Estimated by a model fitted to DFT

estimated DFT-HSE06 predicts that the (Ca$_\text{Hf}$ + Na$_\text{Hf}$) complex in hafnium oxide (HfO$_2$) (Pca2$_1$) has a binding energy E$_b$ (Ca$_\text{Hf}^{0}$ + Na$_\text{Hf}^{0}$ -> (Ca$_\text{Hf}$–Na$_\text{Hf}$)$^{0}$, > 0 is attractive) of 1.11 eV.